{"formula": "LaMnF₅", "sg": "C2/c, #15", "xc": "ML-r2SCAN+U", "m_h* [m₀]": 15}
{"formula": "K5GeP3", "sg": "P21/c", "xc": "ML-r²SCAN", "m_h* [m₀]": 4}
{"formula": "B₈H₁₀N₁₄S₄", "sg": "P1̄, #2", "xc": "ML-r2SCAN+rVV10", "m_h* [m₀]": 3}
{"formula": "Cs₆Fe₂SnCl₁₂", "sg": "P2₁, #4", "xc": "ML-r2SCAN+U+rVV10", "m_h* [m₀]": 21}
{"formula": "Er4N2S3", "sg": "C2/c", "xc": "ML-r²SCAN", "m_h* [m₀]": 0.8}
{"formula": "C₆H₂SrO₄S", "sg": "Pbcm, #57", "xc": "ML-r2SCAN+rVV10", "m_h* [m₀]": 3}
{"formula": "C₁₈H₁₇N₃S₂", "sg": "P2₁, #4", "xc": "ML-r2SCAN+rVV10", "m_h* [m₀]": 10}
{"formula": "YBiSb2O8", "sg": "Pm", "xc": "ML-r²SCAN", "m_h* [m₀]": 2.3}
{"formula": "Hf(In₂O₄)₂·4H₂O", "sg": "C2/c, #15", "xc": "ML-r2SCAN+rVV10", "m_h* [m₀]": 6}
{"formula": "CrTe₃S₂O₁₆", "sg": "Cm, #8", "xc": "ML-r2SCAN+U+rVV10", "m_h* [m₀]": 8}
{"formula": "ordered Ba₀.₇₅Ca₂.₂₅Ti₂RuO₉", "sg": "I4mm, #107", "xc": "ML-r²SCAN", "m_h* [m₀]": 2.6}
{"formula": "Ta₃V(PO₄)₆", "sg": "P1, #1", "xc": "ML-r2SCAN+U", "m_h* [m₀]": 33}
{"formula": "C₉H₉N₃O₂", "sg": "P1̄, #2", "xc": "ML-r2SCAN+rVV10", "m_h* [m₀]": 8}
{"formula": "Ca₂OS", "sg": "P4/nmm, #129", "xc": "ML-r²SCAN", "m_h* [m₀]": 1.2}
{"formula": "C₅H₂AgN₅", "sg": "Pna2₁, #33", "xc": "ML-r2SCAN+rVV10", "m_h* [m₀]": 6}
{"formula": "NaLiMoCl₆", "sg": "P3̄1c, #163", "xc": "ML-r2SCAN+U+rVV10", "m_h* [m₀]": 5}
{"formula": "MgV₂O₃", "sg": "I4/mmm, #139", "xc": "ML-r2SCAN+U", "m_h* [m₀]": 5}
{"formula": "Na₆AtBr₅", "sg": "C2/m, #12", "xc": "ML-r²SCAN", "m_h* [m₀]": 2.1}
{"formula": "AlIn2Mo3F18", "sg": "P321", "xc": "ML-r2SCAN+U", "m_h* [m₀]": 18}
{"formula": "La₂ThGaBO₈", "sg": "P4̄m2, #115", "xc": "ML-r²SCAN", "m_h* [m₀]": 2.5}
{"formula": "barium hexafluorotitanate (BaTiF₆)", "sg": "R3̄, #148", "xc": "ML-r2SCAN+U", "m_h* [m₀]": 8}
{"formula": "NaZrVO₅", "sg": "C2/c, #15", "xc": "ML-r²SCAN", "m_h* [m₀]": 2.6}
{"formula": "LaFe₂O₃", "sg": "P2₁/m, #11", "xc": "ML-r2SCAN+U", "m_h* [m₀]": 6}
{"formula": "Ni₁₃Ti₇O₃₀", "sg": "P1, #1", "xc": "ML-r2SCAN+U", "m_h* [m₀]": 10}